About these data: all values are estimated by a machine-learned model of the named method and are neither calculated nor measured. Some random noise has been added.

Applied to a substitutional B atom at the plane of contact between Yb and Si(111) (remark: an idealized interface), ML-r2SCAN gives the segregation energy (best interface site versus semiconductor bulk, negative values favour pile-up) as -0.56 eV.
The ML-r2SCAN result for the dopant segregation energy (positive if the dopant prefers the semiconductor interior to every interface site) of the IrSn (relaxed from COD 1522618)/Ge(001) heterointerface hosting Mg at a site normally held by Ge (remark: an idealized interface) is -2.09 eV.
For Pt at an interstitial site in the interfacial region of Yb/Si(001) (remark: an idealized interface), the dopant segregation energy (positive if the dopant prefers the semiconductor interior to every interface site) expected from ML-r2SCAN is about -3.19 eV.
With ML-r2SCAN, the bulk-to-interface transfer energy (dopant energy at the best interface site minus that in the semiconductor) for P substituting for Si at the interface between ScIn3 (relaxed from COD 1539387) and Si(001) (remark: an idealized interface) is -0.7 eV.
Property: bulk-to-interface segregation energy; system: Cu at an interstitial site at the plane of contact between Os and Si(001) (remark: an idealized interface); ML-r2SCAN value: -2.03 eV.
Turning to amorphous Y0.8Sr0.2O1.4 on Si(001) with Be on a host lattice site at the interface (remark: an idealized interface; a learned potential made the glass), the ML-r2SCAN segregation energy (best interface site versus semiconductor bulk, negative values favour pile-up) amounts to about -0.9 eV.
[ML-r2SCAN] The segregation energy (best interface site versus semiconductor bulk, negative values favour pile-up) for a single O interstitial sitting between the Rh (fcc) film and the Si(111) surface (remark: an idealized interface) is -0.23 eV.
Modelling the IrSi/Si(110) heterointerface hosting a single Sb atom replacing Si (remark: an idealized interface) with ML-r2SCAN, one finds that the segregation energy per atom (most stable interface position minus a position inside the semiconductor) is -0.54 eV.
For reference, the ML-r2SCAN bulk-to-interface transfer energy (dopant energy at the best interface site minus that in the semiconductor) for a substitutional P atom at the buried interface of TiB (relaxed from COD 9008946)-covered Si(110) (remark: an idealized interface) is -1.5 eV.
For the minimum segregation energy (interface minus semiconductor interior, at the most favourable site) for the Ag interstitial at the Si(110) face beneath a layer of FeB4 (remark: an idealized interface), the ML-r2SCAN value is -1.6 eV.
The ML-r2SCAN functional places the segregation energy per dopant atom for the Ga-on-Ge substitution at the interface between CoSi and Ge(001) (remark: an idealized interface) at -0.43 eV.
Question: For N occupying one Si site at the interface between HfMo2 and Si(001) (remark: an idealized interface), what is the segregation energy per atom (most stable interface position minus a position inside the semiconductor) in ML-r2SCAN? Answer: -3.7 eV.
According to ML-r2SCAN, the dopant segregation energy (best interface site relative to the semiconductor interior, negative if the interface is preferred) for an interstitial Zr atom in the interfacial region of Ga (α-gallium)/Ge(001) (remark: an idealized interface) equals -3.18 eV.
The segregation energy per atom (most stable interface position minus a position inside the semiconductor) for the ZrNi3 (relaxed from COD 1523228)/Si(001) heterointerface hosting S at a site normally held by Si (remark: an idealized interface), according to ML-r2SCAN, is -2.1 eV.
